## gallium phosphide (110) (F-43m) with a lanthanum oxychloride (001) (P4/nmm) overlayer, lattice match 2
ML-r2SCAN+rVV10 results
remark: this method failed a lab check
work of separation: 0.23 J/m²

## cesium hexafluorozirconate (Cs<sub>2</sub>ZrF<sub>6</sub>) in No. 164
ML-DFT (r2SCAN) results
shear modulus: 11.6 GPa